# Neural-network predictions

Ta21CoSn15GeC14(010) slab in No. 25; ML-r²SCAN; surface energy per unit area: 0.6 J/m2
Sr3MgNb2O9 in No. 164; ML-r²SCAN; ε(0): 58
RbTl2BSe3 in No. 11; ML-G0W0 with spin-orbit coupling; predicted bandgap energy: 2.1 eV
Au3Hg in P63/mmc; ML-r²SCAN; K_0: 121 GPa
amorphous Ga–Ge–As–Se (22 at.% Ga, 21 at.% Ge, 30 at.% As and 27 at.% Se); ML-r2SCAN with HSE06's shift (remark: a learned potential made the glass; this method failed a lab check); predicted Tauc gap: 0.9 eV
NiRe2O8(11-1) slab in No. 12, from the bulk band edges; ML-HSE; IP: 9.3 eV
amorphous Ta81Sr12Bi7 oxide; ML-r²SCAN (remark: a learned potential made the glass); static relative permittivity: 19
ZnZrMo3O12(100) slab in No. 33; an ML model of the study of adsorption in HSE06+D4 (starting from r2SCAN's structures); adsorption energy E_ads of H2O calculated using HSE06 with the D4 dispersion correction: -1.3 eV